Machine-learning estimates, not calculations

formula  method  remark  work of separation per unit area [J/m^2]
full-Heusler Co2MnGe(110) with a hexagonal SrAg5(0001) overlayer  ML-predicted r2SCAN+rVV10  -  2.4
orthorhombic Ru5Si3(100) with a B2 PrHg(111) overlayer  ML-predicted r2SCAN+rVV10  -  3.5
tetragonal Cs2HgO2(101) with a rhombohedral KLaS2(0001) overlayer  ML-predicted r2SCAN+rVV10  -  0.8
R-3m B(10-11) on Amm2 La4O4Se3(100)  ML-predicted r2SCAN+rVV10  -  1.4
hexagonal Mo2GaC(0001) with a hexagonal NbAu2(11-20) overlayer  ML-predicted r2SCAN+rVV10  -  4.9
rhombohedral Cs2O(0001) with a face-centered cubic Al(100) overlayer  ML-predicted r2SCAN+rVV10  this method failed a lab check: work of separation  0.4
orthorhombic SrSn(010) with a monoclinic Pd5B2(201) overlayer  ML-predicted r2SCAN+rVV10  -  2
I41/amd YSi2(103) on P63/mmc Mo2GaC(0001)  ML-predicted r2SCAN+rVV10  -  4
monoclinic Nb2O5(100) with an orthorhombic IrGe(011) overlayer  ML-predicted r2SCAN+rVV10  this method failed a lab check: work of separation  0.8
tetragonal ZrAl3(001) with a tetragonal Sn(101) overlayer  ML-predicted r2SCAN+rVV10  -  1.9
orthorhombic NdBO3(100) with a tetragonal Ca3BN3(110) overlayer  ML-predicted r2SCAN+rVV10  -  1.4
rhombohedral KSmS2(0001) with a hexagonal CdSe(10-10) overlayer  ML-predicted r2SCAN+rVV10  -  0.3